Estimates, from a fitted model

# ML-estimated work function φ [eV]; ML-estimated formation energy [eV/atom]
Ru0.95Ir0.05S1.95 | 5.0 -0.69
cubic Ba0.4Ca0.6TiO3 [Pm-3m] | 4.4 -3.44
Al0.9Ga0.1N | 5.1 -1.55
GaSBr7 [Pc] | 5.3 -0.50
Zn1.1Ge0.9N2 | 5.3 -0.41
Mg0.2In0.8 | 4.0 -0.08
La0.3Sr0.7B6 | 2.5 -0.45
BaAgTeF | 4.6 -2.13